Read every value below as a machine-learned estimate of what the stated method would give, not as a calculation or measurement. Some random noise has been added.

For reference, the ML-HSE06 E_b for neutral pair from neutral constituents (isolated defects minus complex) for a Bi(O)-In(Zn) pair in wurtzite zinc oxide is 0.8 eV.
Our ML-HSE06 estimate of the binding energy (positive means attraction) for neutral defects for Te_As–Cl_As in zinc-blende boron arsenide is about 0.32 eV.
Note that the ML-HSE06 association energy (energy released on pairing) for neutral defects for Re on Sc's site next to interstitial Ag in cubic Sc2O3 (Ia-3) is 1.0 eV.
The neutral binding energy (referenced to the two isolated neutral defects, positive if pairing is favoured) for an added S atom on top of the layer next to the Ge_W substitutional defect in 1L WSe2, according to ML-HSE06, is 0.30 eV.
As for La at the Zn position complexed with vanadium at an interstitial site in zincblende zinc sulphide, the complex binding energy (neutral pair from neutral constituents, energy released on pairing) with ML-HSE06 comes out at 0.55 eV.
For reference, the ML-HSE06 E_bind (positive = bound) for neutral pair from neutral constituents for the Bᵢ–Auᵢ center in 2H-MoS₂ (P6₃/mmc, #194) is 1.0 eV.
In ML-HSE06, the pairing energy (positive if bound) for neutral pair from neutral constituents associated with the V_W–Zr_W complex in 2H-WS2 (P6_3/mmc, No. 194) is 0.14 eV.
Our ML-HSE06 estimate of the binding energy (positive if they attract) (between neutral defects) for a lithium interstitial paired with an antimony atom occupying an oxygen lattice site (Li_i–Sb_O) in hexagonal lanthanum oxide is about 3.19 eV.
Checked the ML-HSE06 binding energy (positive if they attract) (between neutral defects) for the Sr-Au pair (Sr(Y)–Au(i)) in cubic yttrium oxide (Ia-3) and got 2.3 eV.
For the $\mathrm{Mo_{Al}}$-$\mathrm{Mn_{i}}$ complex in B3 AlAs, we find the ML-HSE06 association energy for neutral defects (energy released on pairing) to be 1.6 eV.
According to ML-HSE06, the pair binding strength (energy by which the neutral pair lies below its separate neutral constituents) for the F_Mo substitutional defect immediately neighbouring Ti substituting for Te in 1L MoTe2 equals 4.0 eV.
ML-HSE06 puts the binding energy (positive if they attract) (between neutral defects) for H on S's site next to interstitial Ti in 2H-WS2 (P63/mmc) at 1.6 eV.
The binding energy E_b (energy released on pairing) for neutral pair from neutral constituents for interstitial Cl next to interstitial Ta in rutile GeO2 (P42/mnm), according to ML-HSE06, is 3.5 eV.
For the (Te_O–Ge_Y) defect complex in cubic yttrium oxide, the binding energy (positive if they attract) (between neutral defects) at the ML-HSE06 level of theory is 1.59 eV.
